These calculated values have been blurred a little, so none is exact

Task: estimate the approximate HSE06 result for the 1NN complex of substitutional Si on the Hf site with substitutional Ca on the Hf site in monoclinic HfO2 (P21/c).
Answer: complex binding energy with E_F at mid-gap 0.87 eV